formula  symmetry  system  functional  result
Sc$_{7}$Ga$_{2}$Cu$_{28}$Ni$_{5}$As$_{15}$  P4$_{2}$/mnm  -  ML-r2SCAN  Drude plasma frequency 2.45 eV
PrBi$_{2}$O$_{4}$Cl  P4/mmm  neutral v$_{Cl}$, Cl-rich  ML-r2SCAN  formation energy E$_{f}$ 3.27 eV